Ca2PuCrO6 [P-421m] was studied in ML-HSE06, where its estimated band gap equals 2.35 eV.

RbIrSe2 [R-3m] was studied in ML-G0W0 with spin-orbit coupling, where its estimated band gap equals 1.72 eV.

Ba9Ti2In4Ga9Pd2 [P42/mnm] was studied in ML-HSE06, where its estimated band gap equals 0.00 eV.

Within ML-HSE06, MgHf2N2S2 [R-3m] is found to have an estimated band gap of 2.60 eV.

Sc3ZrO [P4/mmm] was studied in ML-HSE06, where its estimated band gap equals 0.00 eV.

Within ML-HSE06+D3, AlSbSeS3 [P-4] is found to have an estimated band gap of 2.29 eV.

Within ML-HSE06, Na2SnO2 [P2221] is found to have an estimated band gap of 2.68 eV.

Within ML-HSE06, Y6Sc2Cu4Bi3AuS16 [P-1] is found to have an estimated band gap of 1.59 eV.

CuRh(SeO4)2 [C2/m] was studied in ML-HSE06, where its estimated band gap equals 0.99 eV.

Within ML-HSE06, Zn2Hg3Te2S3 [P2/c] is found to have an estimated band gap of 0.98 eV.

Within ML-HSE06, Pb3SnSe4 [Pmn21] is found to have an estimated band gap of 1.04 eV.

Within ML-HSE06, Cs2RbF3 [I4/mmm] is found to have an estimated band gap of 7.12 eV.

CaMn2(BO3)2 [Aem2] was studied in ML-HSE06, where its estimated band gap equals 4.18 eV.

C3H9Cl3GaOP [Cc] was studied in ML-HSE06, where its estimated band gap equals 6.58 eV.

HfTaVMoN6 [R-3m] was studied in ML-HSE06, where its estimated band gap equals 0.22 eV.

Y6GeSi2Te3 [C2/m] was studied in ML-HSE06, where its estimated band gap equals 0.00 eV.

Pb2OIF [Cmme] was studied in ML-HSE06, where its estimated band gap equals 2.94 eV.

MgTcO4F [C2/c] was studied in ML-HSE06, where its estimated band gap equals 4.74 eV.

Within ML-HSE06, La7Nb2AlTeO20 [Fdd2] is found to have an estimated band gap of 4.64 eV.

Within ML-HSE06, Ba2Be2Al2O7 [P312] is found to have an estimated band gap of 5.62 eV.

Within ML-HSE06, RbNiUSe3 [Cmcm] is found to have an estimated band gap of 1.14 eV.

Mg3MnV6Fe2O21 [P1] was studied in ML-HSE06, where its estimated band gap equals 1.95 eV.

Within ML-HSE06, Y3ScTi4O14 [P2/m] is found to have an estimated band gap of 4.34 eV.

Within ML-HSE06, Pb2Ta2O7 [Cmcm] is found to have an estimated band gap of 3.31 eV.

Y16Mo7TeS48 [Cm] was studied in ML-HSEsol, where its estimated band gap equals 1.56 eV.

Within ML-HSE06, Cu2HgO4 [C2/m] is found to have an estimated band gap of 1.53 eV.

Within ML-HSE06, Y6In3Bi17MoO39 [P1] is found to have an estimated band gap of 1.46 eV.

Within ML-DD-RSH-CAM with spin-orbit coupling, Li3Y2In4N3O6 [P-1] is found to have an estimated band gap of 2.99 eV.

Within ML-HSE06, Li2ZnH4 [Cmmm] is found to have an estimated band gap of 4.34 eV.

Within ML-GW (G0W0@r²SCAN), Rb2ThIrO6 [P-1] is found to have an estimated band gap of 1.40 eV.

Within ML-HSE06, K2CaNiF6 [P2/m] is found to have an estimated band gap of 6.53 eV.

Within ML-HSE06, Cs2Na8Yb10HfGe9O40 [P-4] is found to have an estimated band gap of 4.62 eV.